crystal; symmetry; theory; electron-phonon resistivity at 300 K [uOhm cm]
Nb₇Zn; Pm3̄; ML-r2SCAN meta-GGA; 59
Ni₃Ga₇; Im3̄m; ML-r2SCAN meta-GGA; 14.2
ordered Hf₁.₅Ti₁₈.₅Al₇C₁₁; C2/m; ML-r2SCAN meta-GGA; 38.3
Mo₃Ir₄Pd₃Pt₈; Cmmm; ML-r2SCAN meta-GGA; 27.3